# Machine-learning estimates (not calculations)

ML-DFT (r2SCAN) run on MgWO5 in P4/n, #85, (001)-oriented surface finished: IP = 8.08 eV
ML-DFT (r2SCAN) run on CsHfReN4 in R-3m, #166, (10-14)-oriented surface finished: IP = 4.55 eV
ML-DFT (r2SCAN) run on TlMnAs3S6 in P31c, #159, (10-12)-oriented surface finished: IP = 5.13 eV
ML-r2SCAN+rVV10 run on Al2SiO5 in P4_2/mnm, #136, (110)-oriented surface finished: IP = 7.85 eV
ML-r2SCAN+U run on NaYO2 in Amm2, #38, (100)-oriented surface finished: IP = 4.25 eV
ML-DFT (r2SCAN) run on Na2RhInF6 in Fm-3m, #225, (111)-oriented surface finished: IP = 4.87 eV
ML-DFT (r2SCAN) run on Pr2HfS5 in Pnma, #62, (001)-oriented surface (remark: 4f levels left out) finished: IP = 6.37 eV
ML-DFT (r2SCAN) run on Cd2(OH)3Cl in P-3c1, #165, (10-12)-oriented surface finished: IP = 6.62 eV
ML-DFT (r2SCAN) run on Ag2Ge2Sb2Se5S in Pc, #7, (010)-oriented surface finished: IP = 5.36 eV
ML-DFT (r2SCAN) run on Pr2Ca2O5 in C2/m, (110) surface (remark: 4f levels left out) finished: IP = 4.51 eV
ML-DFT (r2SCAN) run on Sr3GaP3 in Cmce, #64, (001)-oriented surface finished: IP = 3.40 eV
ML-DFT (r2SCAN) run on Tl4TiSnO6 in P2_1/c, #14, (21-1)-oriented surface finished: IP = 5.02 eV